Q: What does ML-DFT-r2SCAN give for a-SiO₂/(Ga,Yb)Ox/a-HfO₂ (Ga:Yb = 50:50 in the interlayer) (remark: a learned potential made the glass; this method failed a lab check; the HfO2 is largely crystalline)?
A: The threshold voltage shift is -0.069 V.

Task: estimate the ML-DFT-r2SCAN result for an amorphous SiO₂/HfO₂ gate stack with 10.9×10¹⁴ cations/cm² in its BO_x dipole layer (remark: a learned potential made the glass; this method failed a lab check; the HfO2 is largely crystalline).
Answer: threshold voltage shift -0.140 V

Task: estimate the ML-DFT-r2SCAN result for a-SiO₂/(Cs,Y)Ox/a-HfO₂ (Cs:Y = 75:25 in the interlayer) (remark: a learned potential made the glass; this method failed a lab check; the HfO2 is largely crystalline).
Answer: threshold voltage shift -1.790 V

Q: What does ML-DFT-r2SCAN give for a-SiO₂/(Dy,Zr)Ox/a-HfO₂ (Dy:Zr = 75:25 in the interlayer) (remark: a learned potential made the glass; this method failed a lab check; the HfO2 is largely crystalline)?
A: The threshold voltage shift is -0.311 V.

Task: estimate the ML-DFT-r2SCAN result for a-SiO₂/(Ho,Ge)Ox/a-HfO₂ (Ho:Ge = 75:25 in the interlayer) (remark: a learned potential made the glass; this method failed a lab check; the HfO2 is largely crystalline).
Answer: threshold voltage shift -0.285 V

Task: estimate the ML-DFT-r2SCAN result for a-SiO₂/(Li,Te)Ox/a-HfO₂ (Li:Te = 50:50 in the interlayer) (remark: a learned potential made the glass; this method failed a lab check; the HfO2 is largely crystalline).
Answer: threshold voltage shift -0.943 V

Task: estimate the ML-DFT-r2SCAN result for a-SiO₂/(Ba,Rb)Ox/a-HfO₂ (Ba:Rb = 75:25 in the interlayer) (remark: a learned potential made the glass; this method failed a lab check; the HfO2 is largely crystalline).
Answer: threshold voltage shift -1.555 V

Q: What does ML-DFT-r2SCAN give for a-SiO₂/(B,Ba)Ox/a-HfO₂ (B:Ba = 75:25 in the interlayer) (remark: a learned potential made the glass; this method failed a lab check; the HfO2 is largely crystalline)?
A: The threshold voltage shift is -0.684 V.

Task: estimate the ML-DFT-r2SCAN result for a-SiO₂/(Te,Ce)Ox/a-HfO₂ (Te:Ce = 75:25 in the interlayer) (remark: a learned potential made the glass; this method failed a lab check; the HfO2 is largely crystalline).
Answer: threshold voltage shift -0.744 V

Task: estimate the ML-DFT-r2SCAN result for amorphous SiO2/HfO2 with an oxide layer of 75% Ti and 25% Po (remark: a learned potential made the glass; this method failed a lab check; the HfO2 is largely crystalline).
Answer: threshold voltage shift -0.568 V

Q: What does ML-DFT-r2SCAN give for a-SiO₂/(Be,Ho)Ox/a-HfO₂ (interlayer with Be:Ho = 50:50 and 10.9×10¹⁴ cations cm⁻²) (remark: a learned potential made the glass; this method failed a lab check; the HfO2 is largely crystalline)?
A: The threshold voltage shift is -0.183 V.

Task: estimate the ML-DFT-r2SCAN result for a-SiO₂/(Ce,In)Ox/a-HfO₂ (Ce:In = 75:25 in the interlayer) (remark: a learned potential made the glass; this method failed a lab check; the HfO2 is largely crystalline).
Answer: threshold voltage shift -0.422 V